Rough figures, taken from calculations and perturbed at random

At the approximate DFT-HSE06 level, Al at the Hf position paired with Mg at the Hf position ($\mathrm{Al_{Hf}}$–$\mathrm{Mg_{Hf}}$) in HfO$_{2}$ (Pca2$_{1}$, No. 29) (remark: the host may rearrange around Al_Hf–Mg_Hf(0); the host may rearrange around Al_Hf–Mg_Hf(-1)) shows an acceptor level (0/-) above E$_{v}$ of 1.34 eV.